Surrogate-model predictions

With estimated r2SCAN+rVV10, we obtain for cubic Al(110) on top of trigonal La2O2Se(0001) (remark: this method failed a lab check: work of separation) an ideal work of separation (W_sep) of 1 J m⁻².

Calculations on rhombohedral Sb(0001) on top of tetragonal SrGa4(101) with estimated r2SCAN+rVV10 yield an ideal work of separation (W_sep) of 0.7 J m⁻².

With estimated r2SCAN+rVV10, we obtain for tetragonal Mn2Au(001) on top of cubic Ba3SnO(100) an ideal work of separation (W_sep) of 1.6 J m⁻².

With estimated r2SCAN+rVV10, we obtain for P3121 GeO2(10-10) on Pca21 HfO2(210) an ideal work of separation (W_sep) of 3 J m⁻².

Calculations on tetragonal Ti5Se4(110) on top of cubic TbMg(100) with estimated r2SCAN+rVV10 yield an ideal work of separation (W_sep) of 2 J m⁻².

Calculations on R-3m Y2C(0001) on P63mc GaN(10-10) with estimated r2SCAN+rVV10 (remark: this method failed a lab check: work of separation) yield an ideal work of separation (W_sep) of 2.7 J m⁻².

Calculations on orthorhombic InS(101) on top of tetragonal AgAlSe2(103) with estimated r2SCAN+rVV10 yield an ideal work of separation (W_sep) of 0.4 J m⁻².

With estimated r2SCAN+rVV10, we obtain for cubic MgAu(100) on top of cubic TmAu(100) an ideal work of separation (W_sep) of 2.8 J m⁻².